According to ML-r2SCAN, Sc₂HfRu₃ (space group P4/mmm) has a plasma frequency of 6.38 eV. At the ML-r2SCAN level, Y₅Al₂Se₂ (space group Cmce) shows a plasma frequency of 1.74 eV. According to ML-r²SCAN, from the Fermi surface, SrPtAg₄ (space group P-6m2) has a mean plasma frequency of 5.45 eV. At the ML-r2SCAN level, Zn₅In₁₅Ga₂Pd₁₅Rh₃ (space group R-3m) shows a plasma frequency of 5.60 eV. According to ML-r²SCAN, from the Fermi surface, ZnInP (space group R-3m) has a mean plasma frequency of 3.61 eV. According to ML-r2SCAN, MgMn₄Cu₁₅ (space group P-6m2) has a plasma frequency of 4.62 eV. According to ML-r2SCAN, YIr3Al2 (space group P6/mmm) has a plasma frequency of 5.35 eV. At the ML-r2SCAN level, In₃Ba₃Ni₄As₄ (space group I-4) shows a plasma frequency of 2.10 eV. According to ML-r2SCAN, YTaMnGe₂ (space group I-4m2) has a plasma frequency of 2.48 eV. At the ML-r2SCAN level, HfNiB3 (space group Cmcm) shows a plasma frequency of 3.55 eV. According to ML-r2SCAN, BaMgK₂Ge₂ (space group P-3m1) has a plasma frequency of 1.91 eV. At the ML-r2SCAN level, Hf5Rh6Zn (space group Immm) shows a plasma frequency of 4.05 eV. At the ML-r²SCAN+rVV10 level, KPu₂Br₆ (space group P-31m) shows a plasma frequency of 0.27 eV. At the ML-r2SCAN level, Sc₅TiAl₃ (space group P6₃/mcm) shows a plasma frequency of 1.98 eV. According to ML-r2SCAN, Fe₄Zn₃ (space group I4/mmm) has a plasma frequency of 5.90 eV. At the ML-r2SCAN level, Y₃Ir₂Pd (space group P4/mmm) shows a plasma frequency of 4.78 eV.